NbTa2O6 (P42/mnm); ML-DFT-r2SCAN; shear modulus 104 GPa